Properties predicted by machine learning for known or invented materials (not simulated directly).

[ML-r2SCAN meta-GGA] AlSc2ErS6 [R3], at a temperature of 300 K: median group velocity vg of the heat carriers = 2.85 km s⁻¹
[ML-r2SCAN meta-GGA] Y2Si3N6 [R-3c], at a temperature of 300 K: median group velocity vg of the heat carriers = 3.75 km s⁻¹
[ML-r2SCAN meta-GGA] RaNaSb [P-62m], at a temperature of 300 K: median group velocity vg of the heat carriers = 1.51 km s⁻¹
[ML-r2SCAN+rVV10] SiGeSe3 [R-3], at a temperature of 300 K: median group velocity vg of the heat carriers = 1.94 km s⁻¹